compound, space group, functional, remark, highest Γ-point phonon frequency [cm^-1]
Sr3GeS5, "P4/ncc, no. 130", ML-r²SCAN, without LO-TO splitting, 429
Ga7S10, "Ibam, no. 72", ML-r²SCAN+rVV10, without LO-TO splitting, 432
Sr2Bi8Pd3SeS14, P21/c, ML-r²SCAN+rVV10, without LO-TO splitting, 327
K6CaMg2Np6Sn3O36, "P21/m, no. 11", ML-r²SCAN+U, without LO-TO splitting, 930
Li3GaP2, Ia-3, ML-r²SCAN, without LO-TO splitting, 426
Sr2Ca4Mn5TiO18, "P-3, no. 147", ML-r²SCAN+U, without LO-TO splitting, 798
NiAl31O48, "P21, no. 4", ML-r²SCAN, without LO-TO splitting, 882
dibismuth trimolybdenum dodecaoxide (Bi2Mo3O12), "P-421m, no. 113", ML-r²SCAN, without LO-TO splitting, 965
MnFeGeO6, P42nm, ML-r²SCAN, without LO-TO splitting, 771
ordered AlAs0.5P0.5, "P-4m2, no. 115", ML-HSE, without LO-TO splitting, 441
Ba2AlBr7, "Pnma, no. 62", ML-r²SCAN+rVV10, without LO-TO splitting, 384
Mn3Ni20P6, "Fm-3m, no. 225", ML-r²SCAN, without LO-TO splitting, 461
MgSc2O4, "Pnma, no. 62", ML-r²SCAN, without LO-TO splitting, 745
Ag2InGaTe4, "I-42m, no. 121", ML-r²SCAN, without LO-TO splitting, 203
MoV3O8, "Cm, no. 8", ML-r²SCAN+U, without LO-TO splitting, 867
Zn2Si, "P-3m1, no. 164", ML-r²SCAN, without LO-TO splitting, 275
Tl4Sr8RhNb10ReO40, "P4/m, no. 83", ML-r²SCAN, without LO-TO splitting, 920
ScIn4N5, F-43m, ML-r²SCAN, without LO-TO splitting, 639
C7H5MnNO5, P21/c, ML-r²SCAN+rVV10, without LO-TO splitting, 3433
YGaAs2, "Pna21, no. 33", ML-r²SCAN+rVV10, without LO-TO splitting, 253
SrPt3Al5, "Cmcm, no. 63", ML-r²SCAN, without LO-TO splitting, 387
MgNb3SiIr6Rh, C222, ML-r²SCAN, without LO-TO splitting, 334
FrTa2B2AsO11, "P-1, no. 2", ML-r²SCAN, without LO-TO splitting, 1306
Ba2MnCr3O8, "R-3m, no. 166", ML-r²SCAN, without LO-TO splitting, 678
Y2CrO6, "P2/c, no. 13", ML-r²SCAN, without LO-TO splitting, 928
BaCe5Nb3O16, P3m1, ML-r²SCAN+U, without LO-TO splitting, 788
barium chromate (BaCrO4), "I41md, no. 109", ML-r²SCAN, without LO-TO splitting, 964
AcCrSeO6, "P-31c, no. 163", ML-r²SCAN+U, without LO-TO splitting, 725
DyNdO3, P-1, ML-r²SCAN, without LO-TO splitting, 608
Sr12TiMn3Mo2O24, "P-1, no. 2", ML-r²SCAN+U, without LO-TO splitting, 771
MnFe2F8, "C2/m, no. 12", ML-r²SCAN+U, without LO-TO splitting, 599
Cu2Al2SSe3, "C2, no. 5", ML-r²SCAN, without LO-TO splitting, 412